ML estimates for possibly hypothetical materials

Formula & Symmetry & Method & Interband contribution to ε$_2$ at 1.5 eV \\
\hline
Sn-Ga-Al compound Sn$_2$Ga$_6$Al & P$\bar{3}$m1 & ML-DFT (r2SCAN) & 56 \\